A fitted model's guesses for known or invented materials (not simulated directly)

ML-r2SCAN+rVV10 with HSE06 band edges run on Be(0001) on Si3N4(0001) (β-silicon nitride structure) finished: electron barrier = 3.9 eV
ML-r2SCAN+rVV10 with HSE06 band edges run on Os(0001) on zinc blende-structured SiC(110) finished: electron barrier = 0.8 eV
ML-r2SCAN+rVV10 with HSE06 band edges run on Pd(001) on Li2O(110) finished: electron barrier = 4.0 eV
ML-r2SCAN+rVV10 with HSE06 band edges run on Co(0001) on Ta3N5(011) finished: electron barrier = 0.2 eV
ML-r2SCAN+rVV10 with HSE06 band edges run on Pt(001) on CaZrO3(001) finished: electron barrier = 2.6 eV
ML-r2SCAN+rVV10 with HSE06 band edges run on Ta(110) on In2O3(0001) (corundum structure) finished: electron barrier = -0.7 eV
ML-r2SCAN+rVV10 with HSE06 band edges run on CuZn(110) on LiCl(110) finished: electron barrier = 4.1 eV
ML-r2SCAN+rVV10 with HSE06 band edges run on V(110) on LaInO3(100) finished: electron barrier = 0.6 eV
ML-r2SCAN+rVV10 with HSE06 band edges run on Ir(111) on MgF2(100) finished: electron barrier = 3.5 eV
ML-r2SCAN+rVV10 with HSE06 band edges run on CuAu(101) on AlF3(11−20) finished: electron barrier = 1.9 eV
ML-r2SCAN+rVV10 with HSE06 band edges run on Hf(0001) on YVO4(110) finished: electron barrier = 0.3 eV
ML-r2SCAN+rVV10 with HSE06 band edges run on Ir(001) on GaN(10−10) finished: electron barrier = 1.7 eV
ML-r2SCAN+rVV10 with HSE06 band edges run on Cr(110) on BaF2(110) finished: electron barrier = 2.6 eV
ML-r2SCAN+rVV10 with HSE06 band edges run on NiAl(110) on YVO4(100) finished: electron barrier = 0.3 eV
ML-r2SCAN+rVV10 with HSE06 band edges run on Co(0001) on CuAlO2(01−12) finished: electron barrier = 1.8 eV
ML-r2SCAN+rVV10 with HSE06 band edges run on Pd(111) on CaTiO3(100) (orthorhombic perovskite structure) finished: electron barrier = 0.6 eV
ML-r2SCAN+rVV10 with HSE06 band edges run on Os(0001) on Y2O3(110) (bixbyite structure) finished: electron barrier = 2.5 eV
ML-r2SCAN+rVV10 with HSE06 band edges run on Ru(0001) on Ca-ended CaTiO3(010) finished: electron barrier = 1.1 eV
ML-r2SCAN+rVV10 with HSE06 band edges run on Li(110) on ZrO2(210) (polar orthorhombic hafnia structure) finished: electron barrier = 0.8 eV
ML-r2SCAN+rVV10 with HSE06 band edges run on Rh(111) on LiF(001) finished: electron barrier = 6.5 eV
ML-r2SCAN+rVV10 with HSE06 band edges run on Tl(0001) on ZrO2-ended BaZrO3(001) finished: electron barrier = 1.5 eV
ML-r2SCAN+rVV10 with HSE06 band edges run on W(110) on Sr-ended SrHfO3(010) finished: electron barrier = 1.6 eV
ML-r2SCAN+rVV10 with HSE06 band edges run on Cu(001) on anatase-structured TiO2(001) finished: electron barrier = 0.2 eV
ML-r2SCAN+rVV10 with HSE06 band edges run on V(110) on SiO2(0001) (quartz structure) finished: electron barrier = 2.2 eV